formula, symmetry, system, method, result
MoAgSi2, Pmmn, -, ML-r²SCAN, reflectance (550 nm) 48.2 %
HgMgS₂, "P4̄m2, tetragonal", at T = 300 K, ML-r²SCAN, heat capacity weighted anharmonic linewidth percent of frequency 3.77
PrFeGe₂S₇, "P2₁/c, monoclinic", -, ML-r²SCAN+U shifted to the HSE06 gap, direct absorption at 589 nm 0.1 per μm
Sc₅Pd₂H₆, "I4/mmm, tetragonal", -, ML-r²SCAN, resistivity times mean free path along best axis 14.5 ×10⁻¹⁶ Ω m²